Surrogate-model predictions:

crystal, functional, ΦBn [eV]
Fe(110) coating on YOF(0001), ML-r²SCAN+rVV10 with HSE06 band edges, 2.73
Ag(001) coating on AlN(112̄0), ML-r²SCAN+rVV10 with HSE06 band edges, 2.97
Ta(110) coating on corundum-structured In₂O₃(112̄0), ML-r²SCAN+rVV10 with HSE06 band edges, -0.71
Cu₃Au(111) coating on SnO₂(110), ML-r²SCAN+rVV10 with HSE06 band edges, -0.15
Ta(110) coating on Sn-terminated SrSnO₃(010), ML-r²SCAN+rVV10 with HSE06 band edges, 0.15
Rh(111) on ZrO2(111) (baddeleyite structure), ML-r²SCAN+rVV10 with HSE06 band edges, 1.85
RuAl(110) coating on LiYF₄(101), ML-r²SCAN+rVV10 with HSE06 band edges, 4.02
Ni(001) coating on Ta₃N₅(110), ML-r²SCAN+rVV10 with HSE06 band edges, 0.52
Pb(111) coating on Ca-terminated CaSnO₃(010), ML-r²SCAN+rVV10 with HSE06 band edges, 0.75
Os(0001) coating on LaScO₃(010), ML-r²SCAN+rVV10 with HSE06 band edges, 3.13
Pd(111) coating on Ta₂O₅(111), ML-r²SCAN+rVV10 with HSE06 band edges, 1.67
V(110) on AlF3(10−10) (rhombohedral trifluoride structure), ML-r²SCAN+rVV10 with HSE06 band edges, 3.51
NiAl(110) on MgWO4(010) (wolframite structure), ML-r²SCAN+rVV10 with HSE06 band edges, 0.63
Rh(001) coating on LaAlO₃(101̄0), ML-r²SCAN+rVV10 with HSE06 band edges, 2.40
Pt(001) coating on La-terminated La₂SiO₅(010), ML-r²SCAN+rVV10 with HSE06 band edges, 3.33
Hf(0001) coating on bixbyite-structured In₂O₃(110), ML-r²SCAN+rVV10 with HSE06 band edges, -0.54
Os(0001) coating on CuAlO₂(011̄2), ML-r²SCAN+rVV10 with HSE06 band edges, 1.95
Zn(0001) coating on PbF₂(111), ML-r²SCAN+rVV10 with HSE06 band edges, 2.03
Re(0001) coating on polar orthorhombic hafnia-structured HfO₂(210), ML-r²SCAN+rVV10 with HSE06 band edges, 2.53
Sb(0001) coating on Zr-terminated CaZrO₃(010), ML-r²SCAN+rVV10 with HSE06 band edges, 3.02
W(110) coating on quartz-structured GeO₂(0001), ML-r²SCAN+rVV10 with HSE06 band edges, 0.83
Pd(001) coating on Ca-terminated CaTiO₃(010), ML-r²SCAN+rVV10 with HSE06 band edges, 1.63
Ir(001) on Si-ended La2SiO5(010) (X1 oxyorthosilicate structure), ML-r²SCAN+rVV10 with HSE06 band edges, 2.91
Sb(0001) coating on CaMoO₄(112), ML-r²SCAN+rVV10 with HSE06 band edges, 0.79